Estimates for ideal, clean interfaces

| Formula | Functional | Remark | Work of separation [J/m²] |
|---|---|---|---|
| P63/mmc Zr(10-11) on R-3m NaScO2(10-14) | ML-r2SCAN+rVV10 | this method failed a lab check: work of separation | 1.23 |
| I4/mmm TiGa$_{3}$(001)/F$\bar{4}$3m GaAs(100) | ML-r2SCAN+rVV10 | this method failed a lab check: work of separation | 1.79 |
| Pm-3m HoTl(100) on I4/mcm Co2B(211) | ML-r2SCAN+rVV10 | - | 3.89 |
| P4/mmm NbRu(111)/P6$_{3}$/mmc Os(10$\bar{1}$1) | ML-r2SCAN+rVV10 | - | 5.79 |
| P6$_{3}$/mcm Ti$_{5}$Si$_{3}$(10$\bar{1}$1)/R$\bar{3}$m Sb$_{2}$Te$_{3}$(0001) | ML-r2SCAN+rVV10 | this method failed a lab check: work of separation | 2.16 |
| C2/m TaSb$_{2}$(20$\bar{1}$)/I4/mcm Mo$_{5}$Si$_{3}$(101) | ML-r2SCAN+rVV10 | - | 2.37 |
| P6$_{3}$/mcm Nb$_{5}$N$_{6}$(10$\bar{1}$0)/Fm$\bar{3}$m Au(111) | ML-r2SCAN+rVV10 | - | 2.71 |
| P-3m1 Ni2In3(10-10) on Fm-3m Cu(100) | ML-r2SCAN+rVV10 | - | 2.61 |
| Pbca ZnSb(100)/Fm$\bar{3}$m NaCl(100) | ML-r2SCAN+rVV10 | - | 0.18 |
| Pnma Sb$_{2}$Se$_{3}$(100)/I4$_{1}$/a BaMoO$_{4}$(001) | ML-r2SCAN+rVV10 | - | 0.26 |
| Fm$\bar{3}$m Ir$_{2}$P(110)/R$\bar{3}$ TiNb$_{3}$O$_{6}$(10$\bar{1}$1) | ML-r2SCAN+rVV10 | this method failed a lab check: work of separation | 1.37 |
| P$\bar{3}$m1 Rb$_{2}$PtC$_{2}$(11$\bar{2}$0)/P6$_{3}$/mmc LiO(0001) | ML-r2SCAN+rVV10 | - | 0.94 |
| P63/mmc V2AlC(0001) on P-3m1 ZrTe2(0001) | ML-r2SCAN+rVV10 | - | 1.84 |
| P63/mmc TiSe(10-10) on Pm-3m RuAl(100) | ML-r2SCAN+rVV10 | - | 4.12 |
| Fd$\bar{3}$m PrMg$_{2}$(111)/Pm$\bar{3}$m FeRh(110) | ML-r2SCAN+rVV10 | - | 2.66 |
| Pm$\bar{3}$m SmRh(100)/P4/nmm LaSF(101) | ML-r2SCAN+rVV10 | this method failed a lab check: work of separation | 1.9 |
| Ibam Ti$_{6}$Ge$_{5}$(011)/P6$_{3}$/mcm Hf$_{5}$Al$_{3}$N(10$\bar{1}$1) | ML-r2SCAN+rVV10 | - | 3.82 |
| Pm$\bar{3}$m ScPt$_{3}$(110)/P6$_{3}$/m Nb$_{3}$S$_{4}$(11$\bar{2}$0) | ML-r2SCAN+rVV10 | - | 2.07 |
| R-3c Fe2O3(0001) on Pnna BiTaO4(010) | ML-r2SCAN+rVV10 | - | 1.13 |
| R$\bar{3}$m PtCoO$_{2}$(0001)/P6$_{3}$/mmc MgMoN$_{2}$(0001) | ML-r2SCAN+rVV10 | this method failed a lab check: work of separation | 4.64 |
| P6$_{3}$/mmc Be(0001)/Cmc2$_{1}$ BaZnF$_{4}$(110) | ML-r2SCAN+rVV10 | this method failed a lab check: work of separation | 0.78 |
| P6$_{3}$/mmc Ti$_{2}$GaN(10$\bar{1}$1)/Fm$\bar{3}$m NaI(100) | ML-r2SCAN+rVV10 | this method failed a lab check: work of separation | 0.53 |
| I$\bar{4}$ Zr$_{3}$Te(110)/F$\bar{4}$3m AlP(100) | ML-r2SCAN+rVV10 | this method failed a lab check: work of separation | 3.45 |
| Pm$\bar{3}$m ScAl$_{3}$(111)/Immm Li$_{2}$PdO$_{2}$(001) | ML-r2SCAN+rVV10 | this method failed a lab check: work of separation | 1.47 |